Fm-3m Li2Se(110) on Fd-3m Si(100); ML-r2SCAN+rVV10; minimum atom–atom distance between film and substrate 2.41 Å
Pm-3m ErMg(110) on Pm-3m Cu3Au(110), fit 3; ML-r2SCAN+rVV10; minimum atom–atom distance between film and substrate 2.58 Å
cubic SrS (100)/hexagonal YGa₂ (0001) interface; ML-r2SCAN+rVV10; minimum atom–atom distance between film and substrate 2.76 Å
rutile-type RuO₂ (101)/orthorhombic TiGe₂ (010) interface; ML-r2SCAN+rVV10; minimum atom–atom distance between film and substrate 1.80 Å